Surrogate-model predictions

Fm-3m Au(100) on Pm-3m PaIr3(100) by ML-r2SCAN+rVV10 -> work of separation 3.6 J/m^2